Machine-learning estimates, not calculations

* monoclinic HfO₂, Si-B pair (Si_O–B_Hf): ML-estimated HSE binding energy (positive if they attract) (Fermi level at mid-gap) 4.33 eV
* 4H-SiC, S-S pair (S_C–S_C): surrogate HSE binding energy (positive if they attract) (between neutral defects) 0.27 eV
* GaN, Na-Li pair (Naᵢ–Liᵢ): ML-predicted HSE binding energy (positive if they attract) (Fermi level at mid-gap) -0.29 eV
* baddeleyite (ZrO₂), Fe-F pair (Fe_Zr–F_O): ML-predicted HSE binding energy (positive if they attract) (F_O(+1) + Fe_Zr(0) → F_O–Fe_Zr(+1)) 0.14 eV